Rough figures, taken from calculations and perturbed at random.

For W migration by the vacancy mechanism in HfO2 (P21/c, monoclinic, on Hf's site, paired with a vacancy of Hf, charge -2) (remark: The r2SCAN search in the smaller supercell gave a path whose top lies 0.2 eV above this path's highest saddle in that same cell), we find the approximate r²SCAN energy at the top of the highest solute-atom jump to be about 3.6 eV.
The ideal work of separation obtained with approximate r2SCAN+rVV10 for P-31m Ta2N(0001) on Fd-3m TiW(111) [bcc (111)] is 5.04 J/m^2.
With the approximate HSE functional, the E_seg (from bulk Ge) for interstitial hydrogen at the interface of germanium grown on (110)-oriented silicon (1.59×10¹⁴/cm²) works out to about 0.03 eV.
The approximate r2SCAN (VASP, relaxed) number for the electron SBH shift of As for Si in plane 4 (site 1, with 4 Si as neighbours) at a contact of amorphous Ti0.33Si0.67 on Si, sample 4 is about -0.99 eV.
Note on P_In in zinc-blende InP (F-43m): double donor level (2+/+) above Ev with approximate HSE is about 1.47 eV.
The table lists the approximate HSE06 with spin–orbit coupling conduction band discontinuity ΔEc (positive if higher in In0.0625Ga0.9375Sb) for Al0.5625Ga0.4375Sb/In0.0625Ga0.9375Sb on In0.0625Ga0.9375Sb(001) as -0.69 eV.
Note on the Sn_Si–H_i complex in α-quartz O2Si (P3_221): association energy (positive means attraction) for neutral pair from neutral constituents with approximate HSE is about 1.41 eV.
For a system consisting of the GaSe (0001) [P6_3/mmc]/Ta3N5 (001) [Cmcm] heterojunction, the approximate r2SCAN+rVV10 with HSE06 band edges valence band discontinuity ΔEv (positive if higher in GaSe) is -0.24 eV.
Note that the approximate HSE association energy (positive means attraction) for neutral pair from neutral constituents for the P_Ge–Sb_Si complex in zinc-blende Si0.5Ge0.5 (modeled as an ordered alloy) is about 0.72 eV.
Entry for Zn migration by the vacancy mechanism in TiC (Fm-3m, rock-salt, on Ti's site, paired with a vacancy of Ti) (remark: The search reached its limit of time before it had tried every likely hop, so a lower path is likelier than usual; The C atoms round a vacancy of Ti can bond to each other in many ways, of which a search meets only some): approximate r²SCAN 3D migration barrier = 5.9 eV.
Our approximate r²SCAN estimate of the double acceptor level (−/2−) above Ev for the Zr_Sc–V_O complex in C-type O3Sc2 is about 4.92 eV.
